Rough figures, taken from calculations and perturbed at random

compound; symmetry; system; theory; remark; result
CdTe; -; Cl substitutional on Te adjacent to a Ga substitutional on Cd; approximate HSE06; -; (+2/0) thermodynamic transition level above the valence band edge 1.29 eV
InP; -; O substitutional on P adjacent to a Si substitutional on In; approximate HSE06; -; (+2/0) thermodynamic transition level above the valence band edge 0.59 eV
C; Fd-3m, cubic; N substitutional adjacent to an O substitutional; approximate HSE06; -; (+1/0) thermodynamic transition level above the valence band edge 2.53 eV
zinc-blende SiC; -; carbon divacancy; approximate HSE06; -; (+3/+2) thermodynamic transition level above the valence band edge -0.07 eV
hafnon (HfSiO4); -; F substitutional on O adjacent to an Y substitutional on Hf; approximate HSE06; -; (+1/0) thermodynamic transition level above the valence band edge 0.45 eV
beta-Si3N4; -; B substitutional on Si adjacent to a P substitutional on Si; approximate HSE06; -; (0/-2) thermodynamic transition level above the valence band edge 4.8 eV
α-quartz GeO2; P3121; Si on Ge's site next to Y on Ge's site; approximate HSE06; "Si_Ge–Y_Ge can rearrange into a lower defect; the host may rearrange around Si_Ge–Y_Ge(+1); the host may rearrange around Si_Ge–Y_Ge(+2)"; (+2/+1) thermodynamic transition level above the valence band edge 0.19 eV
ferroelectric orthorhombic HfO2; -; N substitutional on O adjacent to an Y substitutional on Hf; approximate HSE06; -; (+2/+1) thermodynamic transition level above the valence band edge 2.28 eV